These calculated values have been blurred a little, so none is exact

According to approximate HSE06, a pair made of gallium incorporated on the aluminum sublattice and carbon incorporated on the oxygen sublattice in α-Al2O3 has a pair binding energy (> 0 is attractive) for C_O^2- + Ga_Al^0 → (C_O-Ga_Al)^2- of 0.6 eV.